Keep in mind that the ML-estimated c-axis lattice constant of tetragonal ErCo11Ti (I4/mmm) is 8.68 ångströms.